Rough figures, taken from calculations and perturbed at random

## monoclinic HfO2, 1NN complex of Si substituting for Hf with Ca occupying one Hf site
approximate HSE06 results
remark: the host may rearrange around Ca_Hf–Si_Hf(0); the host may rearrange around Ca_Hf(0)
neutral-state association energy: 1.28 eV